Crystal  Symmetry  Case  Functional  Remark  Result
BeTe(001) with a Pd overlayer  -  -  ML-r²SCAN  -  areal energy density of the interface -0.5 J m⁻²
InAs(100) with a PdBi2 overlayer  -  -  ML-r2SCAN with HSE06 band edges  this method failed a lab check  barrier height ΦBn -0.3 eV
triclinic Mn2Mg(H2P2O7)2·2H2O  P-1, no. 2  -  ML-r²SCAN  -  low-frequency dielectric constant 6.4
ML WSe2 in contact with Mo(110)  -  -  ML-r2SCAN+rVV10  -  ideal work of separation (unrelaxed) 1.3 J m⁻²
monoclinic SrLaMgTaO6  Pc, no. 7  substitutional chlorine impurity at the oxygen site, at the chemical potential limit most favorable to the defect  ML-r2SCAN with HSE06 band edges  further charges may be stable  formation energy with the Fermi level at midgap 1.0 eV
trigonal TlAgMnCl6  P312, no. 149  -  ML-r2SCAN+rVV10  -  hole effective mass mh* 1.7 mₑ
hexagonal Ti3Zn18Pd8Au  P-62c, no. 190  -  ML-r²SCAN  -  electron-phonon resistivity at 300 K 53 micro-ohm cm
trigonal Rb2SnNpS4  P-3m1, no. 164  -  ML-r2SCAN+rVV10  -  electron band mass 8 mₑ
cubic Be4Te3Se  P-43m, no. 215  interstitial selenium (Se_i) diffusion, path: the easiest  ML-HSE06 on a learned potential's paths  -  activation energy for migration 0.5 eV
orthorhombic Zr4AgPd3  Pnma, no. 62  -  ML-r²SCAN  -  bulk elastic modulus 134 GPa
monoclinic FeGa2F6  Cc, no. 9  -  ML-HSE06  -  high-frequency relative permittivity 2.5
(111) tetragonal Sr3Zn surface  P4/mmm, no. 123  -  ML-LDA  -  work function φ 2.9 eV
hexagonal Au2In  P6_3/mmc, no. 194  neutral indium vacancy, In-rich limit  ML-r²SCAN  -  formation energy E_f 0.6 eV
monoclinic CuGePSe  P2/m, no. 10  -  ML-r2SCAN+rVV10  -  bulk elastic modulus 73 GPa
amorphous Ge21W8Se71  -  -  ML-r2SCAN with HSE06's shift  a learned potential made the glass; this method failed a lab check  predicted optical gap E_opt from Tauc extrapolation 1.6 eV
tetragonal ScHoRuCu  P4mm, no. 99  -  ML-r²SCAN  -  plasma energy 5.0 eV